Surrogate-model predictions

InGaAs2 (100) [zincblende (110)] on AgAlO2 (10-10)
functional: estimated r2SCAN+rVV10
work of separation: 0.7 J/m²

CuS (0001) on PbTe (110)
functional: estimated r2SCAN+rVV10
remark: this method failed a lab check: work of separation
work of separation: 0.8 J/m²